Machine-learning estimates, not calculations

With ML-estimated HSE06, we obtain for Te on the O sublattice immediately neighbouring Sr on the Hf sublattice in monoclinic HfO2 (P21/c) (remark: shallow levels aren't counted) a +2/0 transition level relative to the CBM (downward) of 3.81 eV.

Calculations on substitutional arsenic on the oxygen sublattice paired with fluorine on the oxygen site in MgO (Fm-3m) with ML-estimated HSE06 (remark: shallow levels aren't counted) yield a position of the +1/0 level above the VBM of 2.62 eV.

Calculations on a nearest-neighbor pair of Sr at an Al site and Cl at an O site in theta-Al2O3 (C2/m) with surrogate HSE06 yield a charge-neutral pair binding energy of 6.45 eV.

Calculations on the nearest-neighbour configuration of Mg on the Sn sublattice and an interstitial Cl atom in rutile SnO2 (P42/mnm) with ML-predicted HSE06 yield a binding energy associated with Mg_Sn(-1) + Cl_i(+1) → Mg_Sn–Cl_i(0) of 1.89 eV.

Calculations on I on N's site next to interstitial Be in beta-Si3N4 with ML-predicted HSE06 (remark: shallow levels aren't counted) yield a (0/-2) level measured from the valence band maximum of 5.12 eV.

With estimated HSE06, we obtain for a single Zr atom replacing O in the first coordination shell of a single Fe atom replacing Hf in HfZrO4 (Pc) (an ordered alloy) an energy lowering upon pairing, Fe_Hf(0) + Zr_O(+6) → Fe_Hf–Zr_O(+6) of 1.84 eV.

Calculations on Be at a site normally held by Zn as a nearest neighbour of Ta at a site normally held by Ga in crystalline InGaZnO4, with Ga and Zn ordered in rows with surrogate HSE06 yield a binding energy evaluated at the conduction band's bottom of 0.21 eV.

With ML-predicted HSE06, we obtain for the nearest-neighbour configuration of substitutional Re on the La site and one Hf atom in place of a host Al atom in rhombohedral perovskite LaAlO3 a pair binding energy (Hf_Al(+1) + Re_La(+3) → Hf_Al–Re_La(+4)) of -0.14 eV.

Calculations on a complex of substitutional Sb on the Si sublattice and interstitial C in 4H-SiC with surrogate HSE06 yield a charge-neutral pair binding energy of 1.08 eV.

Calculations on Ta on interstitial sites in the +3 charge state in tetragonal ZrO2 with ML-predicted r2SCAN yield a migration enthalpy of 2.42 eV.

Calculations on Ag on Si's site next to C on Si's site in diamond cubic Si with estimated HSE06 yield a binding energy at E_F = the valence band's top of 0.72 eV.

With estimated HSE06, we obtain for substitutional cadmium on the aluminum sublattice paired with substitutional chlorine on the nitrogen sublattice in wurtzite AlN an equilibrium binding energy at the conduction band's bottom of 0.71 eV.

With ML-HSE06, we obtain for Ru atom at an interstitial site carrying total charge +1 in ZnSe (F-43m) (zinc-blende) a rate-limiting migration barrier of 0.65 eV.

With ML-HSE06, we obtain for one Li atom in an interstitial position with the O_Si substitutional defect as its nearest neighbour in alpha-quartz SiO2 (P3221) a complex binding energy for total charge -2 of 4.17 eV.

Calculations on I in interstitial configuration in the -1 charge state in bulk 2H-WS2 with ML-predicted r2SCAN yield an activation energy for migration of 1.13 eV.

With estimated HSE06, we obtain for Si substituting for Y next to a N atom at an interstitial site in cubic Y2O3 (Ia-3) (remark: shallow levels aren't counted) a +3/+2 level, VBM-referenced of 1.61 eV.